Machine-learning estimates, not calculations

Pm-3m TmMg(100) on C2/m CoGe(001) by estimated r2SCAN+rVV10 -> work of separation 3.93 J m⁻²
hcp Lu(0001)/hexagonal Hf(101̄0) interface by estimated r2SCAN+rVV10 -> work of separation 3.17 J m⁻²
rhombohedral Ni₃S₂(101̄1)/orthorhombic Rb₂PtS₂(001) interface by estimated r2SCAN+rVV10 (remark: this method failed a lab check: work of separation) -> work of separation 0.48 J m⁻²
Fm-3m Pb(111) on P6322 Ni3N(11-21) by estimated r2SCAN+rVV10 -> work of separation 2.25 J m⁻²